{"compound": "CoSrB3", "space_group": "Cmcm", "method": "ML-r2SCAN", "least unscreened plasma energy over polarisations [eV]": 1.5}
{"compound": "ordered Zn0.875Mg0.125(101) surface", "space_group": "P4/mmm", "method": "ML-r2SCAN", "tensile surface stress averaged over directions [N/m]": 1.6}
{"compound": "ZnPt3La2", "space_group": "Pmm2", "method": "ML-r2SCAN", "reflectance (550 nm) [%]": 45}
{"compound": "PtIn5", "space_group": "P4/mmm", "method": "ML-r2SCAN", "least unscreened plasma energy over polarisations [eV]": 6.9}